Calculated results with some random noise added

monoclinic HfO2 (P21/c), C in place of one O atom paired with Lu replacing a Hf atom by approximate HSE06 => location of ε(+3/+2) above the valence band edge 2.43 eV
monoclinic Ga2O3, C in place of one O atom paired with Ge in place of one Ga atom by approximate HSE06 => binding energy (attraction positive) for C_O(0) + Ge_Ga(+1) → C_O–Ge_Ga(+1) 0.35 eV
Hf0.5Zr0.5O2 in hafnia's polar orthorhombic form, with Hf and Zr in alternate (001) planes, complex of a La_Zr substitution and a W_Hf substitution by approximate HSE06 => transition level below conduction band (0/-1) 1.56 eV